| Formula | Symmetry | Case | Method | Remark | Result |
|---|---|---|---|---|---|
| triclinic Ba<sub>7</sub>Ca<sub>3</sub>La<sub>6</sub>Mg<sub>4</sub>Co<sub>3</sub>Pd<sub>2</sub> | P1, #1 | - | ML-r2SCAN | - | plasma frequency 1.40 eV |
| Mg2Pt4Zn3Al | P-4m2 | - | ML-r2SCAN | - | plasma frequency 5.60 eV |
| Y<sub>0.5</sub>La<sub>0.5</sub>ScO<sub>3</sub>/LaScO<sub>3</sub> heterostructure (substrate: SrZr<sub>0.5</sub>Hf<sub>0.5</sub>O<sub>3</sub>(001)) | - | - | an ML model of a dielectric-dependent hybrid + spin-orbit coupling | this method failed a lab check | hole barrier from the first layer into the second 0.01 eV |
| amorphous Mg81B11W8 | - | - | ML-r2SCAN | a learned potential made the glass | density 2.81 g/cm³ |
| orthorhombic H<sub>14</sub>AuC<sub>11</sub>S<sub>3</sub>N<sub>3</sub> | P2<sub>1</sub>2<sub>1</sub>2<sub>1</sub>, #19 | - | ML-r²SCAN+rVV10 | - | hole mass 4.8 m_e |
| crystalline Mo<sub>3</sub>TiN<sub>4</sub>/a-Al<sub>2</sub>O<sub>3</sub> gate stack | - | - | ML-r2SCAN | a learned potential made the glass | unrelaxed work of separation 1.44 J/m² |
| stack of two TiNbSe<sub>4</sub> monolayers | - | - | ML-r²SCAN+rVV10 | this method failed a lab check | work of separation 0.356 J/m² |
| monoclinic GeSi<sub>31</sub>O<sub>64</sub> | C2, #5 | - | ML-r2SCAN | - | predicted band gap 5.87 eV |
| trigonal Nb<sub>4</sub>HS<sub>8</sub> | P3m1, #156 | (11-20) face | ML-vdW-DF3-opt2 | - | surface energy 0.94 J/m2 |
| GaTiO2 | R-3m | (0001) surface | ML-r2SCAN | - | surface energy 0.37 J/m2 |
| trigonal Sc<sub>3</sub>Co<sub>2</sub> | P-3m1, #164 | - | ML-r2SCAN | - | plasma frequency 2.76 eV |
| tetragonal YScNb<sub>2</sub>Si<sub>4</sub> | P4/mmm, #123 | - | ML-r2SCAN | - | shear modulus 75 GPa |